Ru2TaZr(13-2) (No. 12) by ML-r²SCAN+rVV10 => surface energy 2.50 J m⁻²
HfSiO4(101) (zircon type) covered by CuAu(101) by ML-r²SCAN+rVV10 (remark: this method failed a lab check) => work of separation W_sep 1.01 J m⁻²
NbTe2(20-1)/TiSi(110) by ML-r²SCAN+rVV10 (remark: this method failed a lab check) => work of separation W_sep 1.01 J m⁻²
Zn5Lu4Ge6 (No. 36) by ML-r²SCAN, quasi-harmonic to first order => average linear CTE at room temperature (r2SCAN) 13.5 ppm/°C
1L ZrS3 supported on Bi(01-12) by ML-r²SCAN+rVV10 => work of adhesion W_adh for rigid separation 0.33 J m⁻²
Ta5Si3C Nowotny phase(10-12) by ML-DFT-PBEsol => work function 4.23 eV
MgAgInSn (Cm) by ML-DFT-r2SCAN => plasma frequency ωp 5.38 eV
Cu3Mg2Y3 (No. 193) by ML-r²SCAN, from the Fermi surface => direction-averaged plasma frequency 2.88 eV
Ca4Ta2MoO12 (P2/c), (010) surface by ML-DFT-r2SCAN => ionization potential (IP) 6.66 eV
KAlTe2 (C2/c), (001) surface by ML-r²SCAN+rVV10 => surface energy 0.27 J m⁻²
CuBSe2(101) covered by RbCl(110) by ML-r²SCAN+rVV10 with HSE06 band edges => valence band lineup (RbCl measured from CuBSe2) -3.22 eV
Nb(110) on PtCoO2(11−20) (delafossite structure) by ML-r²SCAN+rVV10 (remark: this method failed a lab check) => work of separation W_sep 4.31 J m⁻²
a-La0.6Ba0.4O1.3 on top of InP by ML-r²SCAN with hybrid band edges (remark: a learned potential made the glass; this method failed a lab check) => conduction band lineup (La0.6Ba0.4O1.3 measured from InP) 2.08 eV
Al2O3(0001) (corundum structure) covered by NiAl(110) by ML-r²SCAN+rVV10 with HSE06 band edges => ΦBn 4.75 eV
Pt3BaGe (No. 129), V_{Ba} migration, path: the easiest by ML-r²SCAN on a learned potential's paths => migration barrier 1.81 eV
NaLi3Al2Sb2Te8 (P-1) by ML-r²SCAN+rVV10 => mh* 0.86 m_e
Hg2Cs2Te2S (No. 12) by ML-r²SCAN+rVV10 => mh* 0.75 m_e
Al2Ge5O13 (No. 2) by ML-DFT-HSE06 => predicted band gap 4.55 eV
C24H20BrNO3 (P1) by ML-r²SCAN and r²SCAN+rVV10 => static εr 3.83
CaY2Se2S2 (P2/m) by ML-DFT-HSE06 => predicted band gap 2.41 eV
Ti(0001) on HfSiO4(101) (zircon structure) by ML-r²SCAN+rVV10 (remark: this method failed a lab check) => work of separation W_sep 2.33 J m⁻²
amorphous Si15Sb9Se60Te16 by ML-DFT-HSE06 (remark: a learned potential made the glass) => predicted Eg (without band tails) 1.96 eV
Ir2Fe31Y3Ca (No. 1) by ML-DFT-r2SCAN => plasma frequency ωp 2.61 eV
Ca3GeSe5 (No. 152) by ML-DFT-r2SCAN => average linear thermal expansion coefficient at room temperature 16.8 ppm/°C
amorphous indium-zinc-tellurium-sulfur (9 at.% In, 8 at.% Zn, 43 at.% Te and 40 at.% S) by ML-r²SCAN+rVV10 (remark: a learned potential made the glass) => dens. 4.73 g cm⁻³
LuNaF4 (No. 14) by ML-DFT-r2SCAN (remark: without LO-TO splitting) => top zone-centre optical mode 510 cm^-1
CrGeTe3 bilayer by ML-r²SCAN+rVV10 (remark: this method failed a lab check) => ideal work of separation 0.286 J m⁻²
TaO2(100) contact on TiNiSn(110), fit 2 by ML-r²SCAN+rVV10 with HSE06 band edges (remark: this method failed a lab check) => ΦBn 0.06 eV
FeTi3N (No. 221), neutral point defect V_{N}, N-rich regime by ML-DFT-r2SCAN => E_form 4.32 eV
film of TaZr on a-ZrO2, with 7 interfacial O atoms per nm² by ML-DFT-r2SCAN (remark: a learned potential made the glass) => work of adhesion Wad for rigid separation 3.11 J m⁻²
Pd2Ag3FeVF14 (No. 12) by ML-DFT-r2SCAN => modulus of elasticity in shear 12.2 GPa
TaZrN2 (No. 123) by ML-DFT-r2SCAN => modulus of elasticity in shear 152 GPa